Every entry in this file is a machine-learned estimate of what the listed functional would return, not a calculated or measured result. Some random noise has been added.

Modelling one vanadium atom in an interstitial position added to a vacancy decorated with one Al on adjacent substitutional sites in germanium with ML-HSE06, one finds that the trap binding energy (last interstitial only, all species neutral, positive if trapped) is about 2.61 eV.
For the Hf_i defect held at a single Sb4V defect in germanium, the ML-HSE06 incremental binding energy (separate cluster and interstitial minus the combined complex, all neutral) is about 1.4 eV.
ML-HSE06 binding energy (separated minus paired, all defects neutral) for Ge (Fd-3m) with the Pt interstitial sitting right next to the Mo_i defect: 0.98 eV.
Method: ML-HSE06; property: neutral-interstitial binding energy; structure: a vacancy whose nearest neighbours include two Al in Ge (Fd-3m) after capturing interstitial Mo; value: 2.3 eV.
In the case of interstitial Na added to the SiV cluster in Ge, the incremental binding energy (separate cluster and interstitial minus the combined complex, all neutral) from ML-HSE06 is about 1.54 eV.
For a system consisting of the product of interstitial Fe falling into an empty Si lattice site in silicon, the ML-HSE06 pair binding strength (energy by which the neutral pair lies below its separate neutral constituents) is 3.3 eV.
Applied to a single Te2V defect in Ge after capturing one Na atom in an interstitial position (remark: all defects neutral), ML-HSE06 gives the interstitial-to-cluster binding energy as about 1.1 eV.
